Estimates, from a fitted model

The accepted ML-estimated Debye temperature of O₁₃Pr is 208 kelvins.

Actually the ML-estimated Debye temperature of Au₂B₂Nb is 266 K.

Recall: the ML-estimated Debye temperature of Ba₂Ca₃Cu₁₀Sb₁₀ is 254 K.